Surrogate-model predictions

Q: What does ML-estimated hybrid DFT (HSE06) give for a vacancy of S next to interstitial Mn in zinc-blende ZnS (F-43m) (remark: shallow levels aren't counted)?
A: The trap level E_t − E_v (+/0) is 2.3 eV.

Task: estimate the estimated hybrid DFT (HSE06) result for the lutetium-magnesium pair (Lu_Si–Mg_Si) in low quartz (SiO2) (remark: shallow levels aren't counted).
Answer: trap level E_t − E_v (2-/3-) 4.91 eV

Task: estimate the ML-estimated hybrid DFT (HSE06) result for the gallium-strontium pair (Ga_C–Sr_C) in 4H-SiC (remark: shallow levels aren't counted).
Answer: trap level E_t − E_v (0/-) 1.56 eV

Task: estimate the ML-predicted hybrid DFT (HSE06) result for the oxygen-vacancy pair (O_In–V_Zn) in InGaZnO4 (P2/m) (an ordered alloy) (remark: shallow levels aren't counted).
Answer: trap level E_t − E_v (+/0) 0.86 eV

Task: estimate the ML-predicted hybrid DFT (HSE06) result for Ag on Sc's site next to interstitial Ni in cubic Sc2O3 (Ia-3) (remark: shallow levels aren't counted).
Answer: trap level E_t − E_v (3+/2+) 0.43 eV

Task: estimate the surrogate hybrid DFT (HSE06) result for the boron-carbon pair (B_Be–C_i) in bromellite (BeO) (remark: shallow levels aren't counted).
Answer: trap level E_t − E_v (0/-) 5.3 eV

Task: estimate the surrogate hybrid DFT (HSE06) result for the hydrogen-manganese pair (H_i–Mn_i) in GaN (remark: shallow levels aren't counted).
Answer: trap level E_t − E_v (2+/+) 1.72 eV

Task: estimate the surrogate hybrid DFT (HSE06) result for the indium-hydrogen pair (In_Zr–H_i) in monoclinic ZrO2 (remark: shallow levels aren't counted).
Answer: trap level E_t − E_v (0/2-) 4.27 eV